Ga3Ag5Sn10Pd3Pt6 (R-3m); ML-DFT (r2SCAN); elastic shear modulus: 27.8 GPa
Sr2Zr2Au (C2/c, monoclinic); ML-DFT (r2SCAN); elastic shear modulus: 18.9 GPa
Cr2Si8Mo4O33 (Cm, monoclinic); ML-r²SCAN+U; elastic shear modulus: 30.9 GPa
NaCoGeO4 (P2/m, monoclinic); ML-DFT (r2SCAN); elastic shear modulus: 64 GPa